Estimated by a model fitted to DFT

Task: estimate the ML-HSE06 result for a germanium–palladium defect pair (GeSi–PdSi) in 3C-silicon carbide (space group F-43m).
Answer: Eb for (Ge(Si)-Pd(Si))⁰ from Ge(Si)⁰ + Pd(Si)⁰ (energy cost of separating the pair) -0.06 eV

Task: estimate the ML-predicted HSE06 result for a silver–carbon defect pair (AgCd–CTe) in CdTe (cadmium telluride).
Answer: Eb for (Ag(Cd)-C(Te))⁻ from Ag(Cd)⁻ + C(Te)⁰ (energy cost of separating the pair) 0.25 eV

Task: estimate the ML-predicted HSE06 result for an oxygen–lithium defect pair (O(Si)–Li(i)) in Si (silicon) (remark: shallow levels aren't counted).
Answer: E(0/−) - E_VBM 1.03 eV

Task: estimate the estimated HSE06 result for a chromium–oxygen defect pair (Cr(i)–O(i)) in alpha-quartz silicon dioxide.
Answer: Eb for Fermi level in the middle of the gap (energy cost of separating the pair) 3.25 eV

Task: estimate the ML-predicted r2SCAN result for tin hopping between interstitial positions in fluorite-type calcium fluoride (2+ charge state).
Answer: migration barrier 1.78 eV

Q: What does estimated HSE06 give for interstitial Cr next to interstitial N in monoclinic HfO2 (space group P21/c)?
A: The Eb for neutral defects (energy cost of separating the pair) is 2.52 eV.

Task: estimate the ML-predicted HSE06 result for a lithium–zinc defect pair (Li(i)–Zn(i)) in ZnO (zinc(II) oxide) (remark: shallow levels aren't counted).
Answer: E(3+/+) - E_VBM 2.28 eV

Task: estimate the ML-estimated HSE06 result for a lithium–chromium defect pair (Li(Zn)–Cr(i)) in InGaZnO4 (IGZO) (space group P2/m) (ordered alloy).
Answer: Eb for (Li(Zn)-Cr(i))⁺ from Li(Zn)⁻ + Cr(i)²⁺ (energy cost of separating the pair) 1.38 eV

Task: estimate the surrogate HSE06 result for a bromine–vacancy defect pair (BrO–VGa) in β-gallium(III) oxide (remark: shallow levels aren't counted).
Answer: E(+/0) - E_VBM 1.39 eV

Q: What does estimated r2SCAN give for lithium hopping between interstitial positions in bulk 2H-tungsten disulphide (1+ charge state)?
A: The migration barrier is 0.52 eV.

Task: estimate the surrogate HSE06 result for a silicon–zinc defect pair (SiGe–ZnGe) in Ge (germanium).
Answer: Eb for (Si(Ge)-Zn(Ge))²⁻ from Si(Ge)⁰ + Zn(Ge)²⁻ (energy cost of separating the pair) -0.05 eV

Task: estimate the ML-predicted HSE06 result for C on O's site next to In on Zr's site in monoclinic ZrO2 (space group P21/c).
Answer: Eb for (C(O)-In(Zr))⁺ from C(O)²⁺ + In(Zr)⁻ (energy cost of separating the pair) 1.04 eV

Task: estimate the ML-HSE06 result for Ca on B's site next to Lu on B's site in h-BN (space group P63/mmc) (remark: shallow levels aren't counted).
Answer: E(0/−) - E_VBM 2.59 eV

Q: What does ML-estimated HSE06 give for Sn on Al's site next to a vacancy of Al in θ-Al2O3 (space group C2/m)?
A: The Eb for (Sn(Al)-Vac(Al))⁴⁻ from Sn(Al)⁻ + Vac(Al)³⁻ (energy cost of separating the pair) is -0.62 eV.

Q: What does ML-estimated HSE06 give for a niobium–beryllium defect pair (Nb(Ga)–Be(i)) in GaN (gallium(III) nitride)?
A: The Eb for (Nb(Ga)-Be(i))³⁺ from Nb(Ga)⁺ + Be(i)²⁺ (energy cost of separating the pair) is -0.73 eV.

Q: What does ML-estimated HSE06 give for F migration by the vacancy mechanism in ZnTe (space group F-43m) (zinc-blende, on Te's site, paired with a vacancy of Te, charge +2)?
A: The migration barrier is 1.85 eV.